Predictions of a model fitted to DFT for known or invented materials (not first-principles results):

crystal; space group; system; theory; remark; result
junction between In0.3125Ga0.6875Sb and AlAs0.5Sb0.5, strained to InP (001); -; -; ML-HSE06 with spin–orbit coupling; this method failed a lab check; conduction band lineup (AlAs0.5Sb0.5 measured from In0.3125Ga0.6875Sb) 0.15 eV
IrLaB4(111) surface; Pbam, orthorhombic; -; ML-RPBE; -; RPBE adsorption energy of CO -1.77 eV
cubic Rb2Te(110)/chalcopyrite MgGeAs2(110); -; -; ML-r²SCAN+rVV10 with HSE06 band edges; -; valence band lineup (Rb2Te measured from MgGeAs2) -0.77 eV
rhombohedral TlBiTe2(0001)/trigonal HfS2(0001); -; -; ML-r²SCAN+rVV10 with HSE06 band edges; -; valence band lineup (TlBiTe2 measured from HfS2) 1.65 eV
Al16SnGe7Te32; I-4; -; ML-HSEsol; -; heat of formation -0.36 eV atom⁻¹
InY3N4; P-31c, trigonal; -; ML-r2SCAN meta-GGA; without LO-TO splitting; maximum zone-center phonon frequency (no LO-TO splitting) 593 cm⁻¹
monoclinic Ni3Sn4(100) deposited on hexagonal PbI2(0001); -; -; ML-r²SCAN+rVV10; this method failed a lab check; work of separation W_sep 0.64 J m-2
Co2NiCaO6; I-42d, tetragonal; -; ML-r2SCAN meta-GGA; -; modulus of elasticity in shear 60 GPa
Ti2CuSi2; C2/m; (112) surface; ML-r²SCAN+rVV10; -; specific surface energy 2.11 J m-2
a-Mg0.57Sc0.43O0.61N0.41; -; -; ML-r2SCAN meta-GGA; a learned potential made the glass; estimated bandgap with tail states 2.44 eV
PtPd8P2; Cm, monoclinic; -; ML-r2SCAN meta-GGA; -; Drude plasma frequency 3.29 eV
ZnCr3O13V3; P21/m, monoclinic; -; ML-HSE06 hybrid DFT; -; estimated band gap 3.21 eV
Sr5Ti2N6; P-4m2; -; ML-r2SCAN meta-GGA; -; electron effective mass m* 0.56 m_0
KAuPuS3; F-43m; -; ML-r²SCAN+rVV10; -; electron effective mass m* 8.8 m_0
junction between In0.125Ga0.875As and MgS0.5625Te0.4375, strained to GaAs (001); -; -; ML-HSE06 with spin–orbit coupling; this method failed a lab check; valence band lineup (In0.125Ga0.875As measured from MgS0.5625Te0.4375) 0.73 eV
SnPdSr2O6; P21/c, monoclinic; O vacancy hopping, ion charge: -2, path: the easiest; ML-r²SCAN on a learned potential's paths; -; migration energy 1.09 eV
In0.9375Ga0.0625As0.9375Sb0.0625/AlAs0.5Sb0.5 on InAs(001); -; -; ML-HSE06 with spin–orbit coupling; this method failed a lab check; conduction band lineup (AlAs0.5Sb0.5 measured from In0.9375Ga0.0625As0.9375Sb0.0625) 1.07 eV
amorphous Ta44Zr31Ge25 oxide; -; -; ML-r²SCAN+rVV10; a learned potential made the glass; density ρ 6.16 g cm⁻³
AlMnHSe3S; P213, cubic; -; ML-r2SCAN meta-GGA; -; heat of formation -0.70 eV atom⁻¹
Si0.8P0.2O2.1 deposited on Ge; -; -; ML-r²SCAN with hybrid band edges; "a learned potential made the glass; this method failed a lab check"; conduction band offset (Si0.8P0.2O2.1 relative to Ge) 4.39 eV
HRhP2O7(110) surface; P21/c, monoclinic; -; an ML model of the study of adsorption in HSE06 (starting from r²SCAN+rVV10's structures); -; energy of hydrogen adsorption with the Heyd–Scuseria–Ernzerhof (HSE06) functional -1.10 eV
tetragonal TiAl(110)/zircon-type HfSiO4(100) interface; -; -; ML-r²SCAN+rVV10 with HSE06 band edges; this method failed a lab check; electron Schottky barrier 2.11 eV
Tl2NiGeO4; P-1; at 300 K; ML-r²SCAN+U; -; phonon thermal conductivity of the isotopically pure crystal 0.70 W/m-K
Bi2TbO4Br; P4/mmm, tetragonal; Th(Bi); ML-r²SCAN with HSE06 band edges; "further charges may be stable; 4f levels left out"; trap level Et − Ev (0/-) 2.75 eV
Nb2Se3 on ZnO(0001); -; -; ML-r2SCAN meta-GGA; -; interfacial energy per unit area (γ_int) 0.08 J m-2
In3SbO6; R-3; -; ML-r²SCAN+U; -; estimated band gap 0.72 eV
CuPd3Sc2; P4mm, tetragonal; -; ML-r2SCAN meta-GGA; -; ħω_p (r²SCAN) 4.58 eV
Y2I4; C2/m, monoclinic; -; ML-HSE06 hybrid DFT; without LO-TO splitting; maximum zone-center phonon frequency (no LO-TO splitting) 190 cm⁻¹
SbAsS4; P21/m, monoclinic; -; ML-r²SCAN+rVV10; -; heat of formation -0.13 eV atom⁻¹
Nb22MnMg; P4mm, tetragonal; -; ML-r2SCAN meta-GGA; -; Drude plasma frequency 4.63 eV
ZnTeO4; P2/c; (001) surface, from the bulk band edges; ML-r2SCAN meta-GGA; -; valence band maximum below the vacuum level 7.93 eV
NbTiLiO5; Pnma, orthorhombic; -; ML-r2SCAN meta-GGA; -; electron effective mass m* 2.24 m_0